Estimated by a model fitted to DFT

Within ML-estimated r2SCAN+rVV10, V<sub>5</sub>Si<sub>3</sub>(110) [I4/mcm] grown on Al(111) [Fm-3m] is found to have a work of separation of 3.28 J/m².
Within ML-estimated r2SCAN+rVV10, Pm-3n W(110) on P-6m2 WC(10-10) is found to have a work of separation of 5.56 J/m².